Machine-learning estimates, not calculations

ML-HSE06 gives Fe in place of one Si atom next to a vacancy on the Si site in α-quartz SiO2 (remark: shallow levels aren't counted) a transition level above valence band (+2/+1) of 0.29 eV. ML-predicted HSE06 predicts that B on Al's site next to Fe on Al's site in wurtzite AlN in P63mc (remark: shallow levels aren't counted) has a E(+1/0) − E_VBM of 0.71 eV.